crystal & space group & method & estimated blueshift of the absorption onset from the bandgap [eV] \\
\hline
GaCaRbF$_{6}$ & Imma, No. 74 & ML-r²SCAN shifted to the HSE06 gap & 0.335 \\
ScHgCsF$_{6}$ & Fdd2, No. 43 & ML-r²SCAN shifted to the HSE06 gap & 0.577 \\
AlF3 & R-3c & ML-r²SCAN shifted to the HSE06 gap & 0.455 \\
RbGeBr$_{2}$Cl & P4/mmm, No. 123 & ML-r²SCAN+rVV10 shifted to the HSE06 gap & 0.060 \\
Y$_{2}$NiSe$_{4}$ & C2/m, No. 12 & ML-r²SCAN+rVV10 shifted to the HSE06 gap & 0.283 \\
SnAg$_{2}$CaF$_{8}$ & P2/m, No. 10 & ML-r²SCAN shifted to the HSE06 gap & 0.835 \\
AgTlP$_{4}$F$_{16}$ & C2/m, No. 12 & ML-r²SCAN shifted to the HSE06 gap & 0.367 \\
V$_{2}$BeF$_{12}$ & P2$_{1}$, No. 4 & ML-r²SCAN+U shifted to the HSE06 gap & 0.036 \\
Sc(NO$_{3}$)$_{3}$·5H$_{2}$O & P$\bar{1}$, No. 2 & ML-r²SCAN+rVV10 shifted to the HSE06 gap & 0.131 \\
InNaK$_{2}$Sb$_{2}$ & Cmce, No. 64 & ML-r²SCAN shifted to the HSE06 gap & 0.132 \\
KAu & I41/acd & ML-r²SCAN shifted to the HSE06 gap & 0.616 \\
Fr2Ca2I4O13 & Pnnm & ML-r²SCAN+rVV10 shifted to the HSE06 gap & 0.131 \\